Estimates, from a fitted model

Columns: ML-estimated Debye temperature Θ_D [K]; ML-estimated formation enthalpy [eV/at.]; ML-estimated thermal conductivity [W/(m K)]
CuNdP4O12, 433 -2.6 2.32
Lu0.4Zr0.6AlC, 519 -0.72 21.6
AlNi2Nd (Fm-3m, #225), 273 -0.48 19.9
CuIr2Te3.76S0.24, 159 -0.27 2.94
LuSi2Ni0.7P1.3, 427 -0.75 20.8
YS3, 296 -1.6 4.08
Cu4AgEu (F-43m, #216), 253 -0.15 51
NiYb2N4, 377 -0.9 6.0
Mo3Os0.81Ru0.19, 402 0.00 17.0
VAsH7S2O5, 297 -1.0 1.26
Nd4ZnIr, 180 -0.45 0.76
Mn1.35Sn2.65, 260 -0.07 11.1
InAs0.14P0.86 (P63mc), 290 -0.35 13.4
Sr8Ga10.57Si27Ge8.43 (Pm-3n, #223), 346 -0.26 9.5
EuRhZn, 207 -0.56 15.0
Ir2La2O7, 391 -2.3 3.16
BBrO, 199 -1.7 4.61
Lu0.92Y0.08CoC2, 450 -0.43 11.8
Ir2LiGe2, 268 -0.43 10.2
TiMnBr, 251 -0.8 4.11
Nb3O4, 545 -2.5 5.7
Hg3P9N17, 519 -0.32 8.3
Mn0.4Cr0.6, 490 -0.04 8.6
SbP (R3m, #160), 265 -0.07 9.7
Na6Er3TlFe3Sb13, 193 -0.46 1.86
Ta2Tm, 190 -0.04 11.8
Cu5Au8, 212 -0.06 205
Rh7Sr3 (P63/mmc, #194), 255 -0.26 18.7
Cs2As3, 135 -0.52 0.75
PdBaAs, 216 -1.0 11.0
TbY5HfCrSn7, 264 -0.72 3.76
Nb7Ir3Si8, 454 -0.73 7.5